# Approximate values from a learned model for known or invented materials (not simulated directly)

ML-r2SCAN run on La2Pt2Au (P4/mbm), (100) surface finished: E_vac − EF = 3.66 eV
ML-r2SCAN run on tetragonal Zr3Si (P4_2/n) (remark: without LO-TO splitting) finished: maximum zone-center phonon frequency (no LO-TO splitting) = 333 cm⁻¹
ML-r2SCAN run on trigonal Be5SiGeCN2 (P3) finished: hole effective mass mh* = 0.38 m_e
ML-RPBE run on hexagonal InIrY (11-21) (P-62m) finished: carbon adsorption energy calculated with the RPBE functional = 2.45 eV
ML-r2SCAN+rVV10 run on amorphous Ge0.51Si0.32Ag0.17 (remark: a learned potential made the glass) finished: E-modulus = 80 GPa
ML-RPBE run on SbVSiO7 (P213), (100) surface finished: ΔE_COOH* (RPBE) = -0.77 eV
ML-r2SCAN run on amorphous SiO2/HfO2 stack with an oxide layer whose cations are 75% lanthanum and 25% promethium (remark: a learned potential made the glass; this method failed a lab check; the HfO2 is largely crystalline) finished: ΔVth = -0.626 V
ML-r2SCAN with hybrid band edges run on SiGe/Si0.7Mg0.3O1.7 interface (remark: a learned potential made the glass; this method failed a lab check) finished: electron injection barrier = 3.11 eV
an ML model of a dielectric-dependent hybrid + SOC run on Ba0.5Sr0.5TiO3/YInO3 heterojunction on SrTiO3(001) (remark: this method failed a lab check) finished: conduction band offset ΔEc (positive if lower in Ba0.5Sr0.5TiO3) = 1.46 eV
ML-r2SCAN run on monoclinic Zn15Si4Rh5 (C2/m) finished: bulk modulus B = 132 GPa
ML-r2SCAN+rVV10 run on non-crystalline B23.9Si7.1Zr6.3O62.7 (remark: a learned potential made the glass) finished: mass density (ρ) = 2.61 g/cm3
ML-HSE06 run on monoclinic MnAs2O8 (C2/c) finished: optical permittivity ε_opt = 3.54